Surrogate-model predictions

We ran estimated r²SCAN+rVV10 on hexagonal Be(10$\bar{1}$0) on a tetragonal MoO$_{2}$(001) substrate and found that its separation work is 3.2 J m-2.
When CsCl-type ThTe(111) on a hexagonal NbSi$_{2}$(10$\bar{1}$0) substrate is calculated with estimated r²SCAN+rVV10, the separation work is 2.97 J m-2.
We ran estimated r²SCAN+rVV10 on P63/mmc Os(0001) on R-3m NaLuS2(10-14) (remark: this method failed a lab check: work of separation) and found that its separation work is 1.32 J m-2.
We ran estimated r²SCAN+rVV10 on Pm-3m VRh3(110) on Fm-3m Li2Se(111) (remark: this method failed a lab check: work of separation) and found that its separation work is 1.63 J m-2.
When cubic TiC(100) on a tetragonal LaOBr(001) substrate is calculated with estimated r²SCAN+rVV10 (remark: this method failed a lab check: work of separation), the separation work is 0.38 J m-2.
When orthorhombic LaRh(010) on an orthorhombic Ca$_{2}$Si(001) substrate is calculated with estimated r²SCAN+rVV10 (remark: this method failed a lab check: work of separation), the separation work is 1.16 J m-2.
When hexagonal Ti(10$\bar{1}$0) on a cubic C(111) substrate is calculated with estimated r²SCAN+rVV10 (remark: this method failed a lab check: work of separation), the separation work is 5.86 J m-2.
We ran estimated r²SCAN+rVV10 on Pm-3m HfRu(110) on Fm-3m Co(110) and found that its separation work is 3.87 J m-2.